Q: What does ML-HSE06 + spin-orbit coupling give for In0.375Ga0.625As0.75P0.25/In0.375Al0.625As0.125P0.875 on GaSb(001) (remark: this method failed a lab check)?
A: The E$_{v}$(In$_{0.375}$Ga$_{0.625}$As$_{0.75}$P$_{0.25}$) - E$_{v}$(In$_{0.375}$Al$_{0.625}$As$_{0.125}$P$_{0.875}$) is 0.44 eV.

Q: What does ML-HSE06 + spin-orbit coupling give for Cd$_{0.375}$Zn$_{0.625}$Se/Mg$_{0.3125}$Hg$_{0.6875}$S (substrate: InP(001)) (remark: this method failed a lab check)?
A: The E$_{v}$(Zn$_{0.625}$Cd$_{0.375}$Se) - E$_{v}$(Hg$_{0.6875}$Mg$_{0.3125}$S) is 0.26 eV.

Task: estimate the ML-HSE06 + spin-orbit coupling result for ZnSe/Al$_{0.0625}$Ga$_{0.9375}$As$_{0.4375}$P$_{0.5625}$ (substrate: Zn$_{0.25}$Mg$_{0.75}$S(110)) (remark: this method failed a lab check).
Answer: E$_{v}$(ZnSe) - E$_{v}$(Al$_{0.0625}$Ga$_{0.9375}$As$_{0.4375}$P$_{0.5625}$) -0.68 eV

Q: What does ML-HSE06 + spin-orbit coupling give for Zn0.5Mg0.5S0.5Se0.25Te0.25/ZnSe on Ge(110) (remark: this method failed a lab check)?
A: The E$_{v}$(Zn$_{0.5}$Mg$_{0.5}$S$_{0.5}$Se$_{0.25}$Te$_{0.25}$) - E$_{v}$(ZnSe) is 0.04 eV.

Q: What does ML-HSE06 + spin-orbit coupling give for AlP$_{0.3125}$As$_{0.6875}$/AlP$_{0.375}$As$_{0.625}$ (substrate: GaAs(001)) (remark: this method failed a lab check)?
A: The E$_{v}$(AlAs$_{0.6875}$P$_{0.3125}$) - E$_{v}$(AlAs$_{0.625}$P$_{0.375}$) is 0.02 eV.

Q: What does ML-HSE06 + spin-orbit coupling give for Al0.875Ga0.125As/Al0.4375Ga0.5625As on InP(001) (remark: this method failed a lab check)?
A: The E$_{v}$(Al$_{0.875}$Ga$_{0.125}$As) - E$_{v}$(Al$_{0.4375}$Ga$_{0.5625}$As) is -0.26 eV.

Q: What does ML-HSE06 + spin-orbit coupling give for In$_{0.9375}$Ga$_{0.0625}$As$_{0.9375}$Sb$_{0.0625}$/GaSb$_{0.375}$As$_{0.625}$ (substrate: ZnTe(001)) (remark: this method failed a lab check)?
A: The E$_{v}$(In$_{0.9375}$Ga$_{0.0625}$As$_{0.9375}$Sb$_{0.0625}$) - E$_{v}$(GaAs$_{0.625}$Sb$_{0.375}$) is -0.34 eV.

Q: What does ML-HSE06 + spin-orbit coupling give for AlAs0.1875P0.8125/In0.1875Ga0.8125P on GaAs(001) (remark: this method failed a lab check)?
A: The E$_{v}$(AlAs$_{0.1875}$P$_{0.8125}$) - E$_{v}$(In$_{0.1875}$Ga$_{0.8125}$P) is -0.46 eV.

Q: What does ML-HSE06 + spin-orbit coupling give for ZnS0.5Te0.5/MgS0.9375Te0.0625 on Ge(001) (remark: this method failed a lab check)?
A: The E$_{v}$(ZnS$_{0.5}$Te$_{0.5}$) - E$_{v}$(MgS$_{0.9375}$Te$_{0.0625}$) is 1.36 eV.

Q: What does ML-HSE06 + spin-orbit coupling give for ZnSe0.6875Te0.3125/InAs0.1875P0.8125 on GaAs(001) (remark: this method failed a lab check)?
A: The E$_{v}$(ZnSe$_{0.6875}$Te$_{0.3125}$) - E$_{v}$(InAs$_{0.1875}$P$_{0.8125}$) is -0.15 eV.

Task: estimate the ML-HSE06 + spin-orbit coupling result for GaAs/Ge$_{0.875}$Si$_{0.125}$ (substrate: Ge(001)) (remark: this method failed a lab check).
Answer: E$_{v}$(GaAs) - E$_{v}$(Si$_{0.125}$Ge$_{0.875}$) -0.46 eV

Q: What does ML-HSE06 + spin-orbit coupling give for Ga$_{0.5}$In$_{0.5}$As/AlAs (substrate: Zn$_{0.1875}$Mg$_{0.8125}$S(001)) (remark: this method failed a lab check)?
A: The E$_{v}$(In$_{0.5}$Ga$_{0.5}$As) - E$_{v}$(AlAs) is 0.77 eV.